ML estimates for real and hypothetical materials (not first-principles results):

* film of ScZn12 on GaN(000-1): ML-r2SCAN with HSE06 band edges (remark: this method failed a lab check) electron barrier 1.19 eV
* As2 O7 Zr1 in P21/c, No. 14, antisite arsenic on the zirconium sublattice, in the growth environment that most promotes this defect: ML-r2SCAN with HSE06 band edges (remark: further charges may be stable) formation energy with Fermi level in mid gap 1.13 eV
* Au1 Cu1 Ho1 in P-62m, No. 189, (11-21) slab: ML-r2SCAN surface energy 1.21 J/m2
* body-centered cubic Ni, dilute Co impurity: ML-r2SCAN heat of solution from its element -0.01 eV